Estimates, from a fitted model

Al3.7Pt0.3 / ML-estimated C11 / 152 GPa